Wherever a method is named below, the value is a machine-learned estimate of what it would give, not a calculation or measurement. Some random noise has been added.

ML-HSE06 pair binding energy for neutral defects (positive means attraction) for Cu at an interstitial site adjacent to substitutional Sb on the Hf site in ordered Hf0.5Zr0.5O2 (Pc, ordered alloy structure): about 0.9 eV.
Checked the ML-HSE06 binding energy (positive if they attract) (between neutral defects) for the complex formed by the oxygen interstitial and the aluminum interstitial (O<sub>i</sub>–Al<sub>i</sub>) in zinc selenide (ZnSe) and got about 4.0 eV.
The binding energy (positive if they attract) (between neutral defects) that ML-HSE06 assigns to a N substitutional on Se complexed with a N substitutional on Se in 2H-tungsten(IV) selenide is about 0.3 eV.
Using ML-HSE06, we find that the binding energy (positive if they attract) (between neutral defects) for a vacancy of O next to Ga on Ti's site in rutile TiO2 (P42/mnm) is 2.44 eV.
If ML-HSE06 is used for a nearest-neighbor V_Zr–Mn_Si pair in zircon (ZrSiO4), the resulting complex binding energy (> 0 is attractive) for neutral pair from neutral constituents is 3.0 eV.
Within ML-HSE06, the association energy for neutral pair from neutral constituents (positive = bound) for S on C's site next to Ti on Si's site in 3C-SiC (F-43m) comes to 1.82 eV.
The binding energy (positive if they attract) (between neutral defects) for the Ni–As complex (Ni_i–As_C) in cubic diamond (C), according to ML-HSE06, is 2.2 eV.
The ML-HSE06 defect binding energy (pair and separate parts all uncharged, positive means bound) for the 1NN complex of the S adatom with the Cr adatom in monolayer MoS$_{2}$ is about 3.55 eV.
For the N(S)–Mo(W) complex in tungstenite (tungsten disulphide) (P63/mmc), ML-HSE06 gives the E_bind for neutral defects (energy released on pairing) as 0.51 eV.
Going by ML-HSE06, the pairing energy (neutral defects, energy released on pairing) for a defect pair of Mo replacing B and Br replacing N in c-boron nitride should be -0.1 eV.
Within the ML-HSE06 approximation, the pairing energy for neutral pair from neutral constituents (positive if bound) for Cl at the O position next to the Cl interstitial in rutile TiO₂ (P4₂/mnm, #136) takes the value 1.9 eV.
In the ML-HSE06 description of Te_As–Pt_In in CuAu-I ordered In0.5Ga0.5As (an ordered alloy), the binding energy of the complex for neutral pair from neutral constituents (isolated defects minus complex) is 0.28 eV.
According to ML-HSE06, the binding energy for neutral pair from neutral constituents (positive means attraction) for a vacancy of O next to interstitial Mn in bixbyite In2O3 (Ia-3) equals 0.4 eV.
Checked the ML-HSE06 E_b (isolated defects minus complex) for neutral defects for the (Sb(Sc)–Co(Sc)) defect complex in cubic scandium sesquioxide and got 1.0 eV.
Estimated binding energy of the complex (neutral pair from neutral constituents, energy cost of separating the pair) for the Mn_i-Nb_i associate in cuprite (copper(I) oxide) (ML-HSE06): 2.3 eV.
For a substitutional fluorine impurity at the nitrogen site next to the platinum interstitial in h-boron nitride (P6_3/mmc, No. 194), we find the ML-HSE06 binding energy (positive if they attract) (between neutral defects) to be about 5.3 eV.
In ML-HSE06, the pairing energy (neutral defects, positive means attraction) associated with Fe on C's site next to interstitial Sc in C (Fd-3m) is 4.5 eV.
With the ML-HSE06 functional, the complex binding energy (energy released on pairing) for neutral pair from neutral constituents for the Br_O–Ni_Ti pair in anatase (titanium(IV) oxide) works out to about 4.29 eV.
